## ScRhSn2 (Cmcm)
ML-r²SCAN results
volume-normalized absorption cross section of a small nanosphere in water (700–1350 nm): 4.6 μm²/μm³

## BiTiZr2CaAs2 (Cm)
ML-r²SCAN results
volume-normalized absorption cross section of a small nanosphere in water (700–1350 nm): 5.9 μm²/μm³

## Ni8PdZn2 (P6/mmm)
ML-r²SCAN results
volume-normalized absorption cross section of a small nanosphere in water (700–1350 nm): 3.7 μm²/μm³

## ZrTaMn2 (P4/mmm)
ML-r²SCAN results
volume-normalized absorption cross section of a small nanosphere in water (700–1350 nm): 4.7 μm²/μm³

## Pt3BaAs (I4mm)
ML-r²SCAN results
volume-normalized absorption cross section of a small nanosphere in water (700–1350 nm): 6.0 μm²/μm³

## Na7Te (Fm-3m)
ML-r²SCAN results
volume-normalized absorption cross section of a small nanosphere in water (700–1350 nm): 6.7 μm²/μm³

## CoLaGe (P2_1/c)
ML-r²SCAN results
volume-normalized absorption cross section of a small nanosphere in water (700–1350 nm): 4.9 μm²/μm³

## PdGa3Mg3Y3Se2 (P2_1/m)
ML-r²SCAN results
volume-normalized absorption cross section of a small nanosphere in water (700–1350 nm): 6.0 μm²/μm³

## Au2Ni4FeCa2 (C2/m)
ML-r²SCAN results
volume-normalized absorption cross section of a small nanosphere in water (700–1350 nm): 4.8 μm²/μm³

## SnIrRuMn (P4_2/mmc)
ML-r²SCAN results
volume-normalized absorption cross section of a small nanosphere in water (700–1350 nm): 5.8 μm²/μm³

## SnFeAg2O4 (I-4)
ML-r2SCAN+rVV10 results
volume-normalized absorption cross section of a small nanosphere in water (700–1350 nm): 4.3 μm²/μm³

## ZnBiAsRh4O7 (P4/nmm)
ML-r²SCAN results
volume-normalized absorption cross section of a small nanosphere in water (700–1350 nm): 4.9 μm²/μm³

## Fe3Ni7TaSr2 (Pm)
ML-r²SCAN results
volume-normalized absorption cross section of a small nanosphere in water (700–1350 nm): 4.4 μm²/μm³

## RaTiTe6Pt4 (R-3m)
ML-r2SCAN+rVV10 results
volume-normalized absorption cross section of a small nanosphere in water (700–1350 nm): 4.7 μm²/μm³

## Dy3Sc5Ga6CuIr13 (Pmmm)
ML-r²SCAN results
volume-normalized absorption cross section of a small nanosphere in water (700–1350 nm): 4.4 μm²/μm³

## In4PdLa (Cmcm)
ML-r²SCAN results
volume-normalized absorption cross section of a small nanosphere in water (700–1350 nm): 4.0 μm²/μm³

## Y2ZrGa (P4mm)
ML-r²SCAN results
volume-normalized absorption cross section of a small nanosphere in water (700–1350 nm): 5.0 μm²/μm³

## Sc2Hf5P (I4/mcm)
ML-r²SCAN results
volume-normalized absorption cross section of a small nanosphere in water (700–1350 nm): 5.0 μm²/μm³

## Ag9Fe2Y4 (P-3m1)
ML-r²SCAN results
volume-normalized absorption cross section of a small nanosphere in water (700–1350 nm): 4.8 μm²/μm³

## Ga2Ni (I4/mcm)
ML-r²SCAN results
volume-normalized absorption cross section of a small nanosphere in water (700–1350 nm): 4.1 μm²/μm³

## Sc2CrFe6Ir2Rh (Cm)
ML-r²SCAN results
volume-normalized absorption cross section of a small nanosphere in water (700–1350 nm): 3.9 μm²/μm³

## Ba2Mn3Zn2Cu19Pt6 (Cmm2)
ML-r²SCAN results
volume-normalized absorption cross section of a small nanosphere in water (700–1350 nm): 4.7 μm²/μm³

## Zn2AlLa8 (C2/m)
ML-r²SCAN results
volume-normalized absorption cross section of a small nanosphere in water (700–1350 nm): 3.6 μm²/μm³

## Ba2SrGe3B3Rh9 (P2/c)
ML-r²SCAN results
volume-normalized absorption cross section of a small nanosphere in water (700–1350 nm): 5.4 μm²/μm³